Surrogate-model predictions

{"compound": "B2 PrMg (100) on a tetragonal BaMoO4 (001) substrate", "method": "surrogate r2SCAN+rVV10", "remark": "this method failed a lab check: work of separation", "ideal work of separation (W_sep) [J/m²]": 2.32}
{"compound": "Pt (001)/VC (001) interface", "method": "surrogate r2SCAN+rVV10", "remark": "this method has passed no lab check, and failed one on pairs that react", "separation work [J/m²]": 3.25}
{"compound": "Ag(111) on B-ended ZrB2(0001) (aluminium diboride structure)", "method": "surrogate r2SCAN+rVV10", "remark": "this method has passed no lab check, and failed one on pairs that react", "separation work [J/m²]": 2.91}
{"compound": "orthorhombic Pt3Ge2 (001) on an orthorhombic YGe (010) substrate", "method": "surrogate r2SCAN+rVV10", "ideal work of separation (W_sep) [J/m²]": 2.34}